Values estimated by a neural network for materials that may not exist:

Task: estimate the ML-r2SCAN result for Pr2CuGa3 (space group P6/mmm) (remark: 4f levels left out).
Answer: estimated band gap 0.00 eV

Q: What does ML-r2SCAN give for Ta3Al4Fe11Ru6 (space group Cmcm)?
A: The plasma frequency is 2.15 eV.

Task: estimate the ML-r2SCAN result for Mn2Zn2Co2SiSe6 (space group #38).
Answer: formation energy -0.60 eV per atom

Q: What does ML-r2SCAN give for the (102) surface of CaAu4Si (space group Cmcm)?
A: The work function is 4.23 eV.

Task: estimate the ML-r²SCAN+rVV10 result for Tl3Y2BiSe6 (space group #12).
Answer: formation energy -1.23 eV per atom

Q: What does ML-r²SCAN+rVV10 give for CuInTh2N4 (space group I-4)?
A: The shear modulus is 41.9 GPa.

Q: What does ML-r²SCAN with HSE06 band edges give for V_Cu in CuPt2O4 (space group #10) (at the chemical potential limit most favorable to the defect) (remark: further charges may be stable)?
A: The formation energy with Fermi level in mid gap is 0.64 eV.

Task: estimate the ML-r2SCAN result for the amorphous SiO2/HfO2 interface modified by an oxide layer of 75 at.% Ce and 25 at.% Ho on a cation basis (remark: a learned potential made the glass; this method failed a lab check; the HfO2 is largely crystalline).
Answer: threshold shift -0.448 V

Q: What does ML-r²SCAN+rVV10 give for K3SbO (space group #2) (300 K)?
A: The isotopically pure lattice thermal conductivity is 0.67 W/(m K).

Q: What does ML-r²SCAN+rVV10 give for Al(111) [Fm-3m] on SrNiF6(11-20) [R-3m] (remark: this method failed a lab check)?
A: The work of separation is 4.05 J/m².

Q: What does ML-r2SCAN give for Ag5Cu3(PO4)4 (space group #15)?
A: The mean linear thermal expansion at 300 K is 10.8 ppm/K.

Q: What does ML-r²SCAN+rVV10 with HSE06 band edges give for Pt3Sn(111)/ThO2(110)?
A: The electron barrier is 3.74 eV.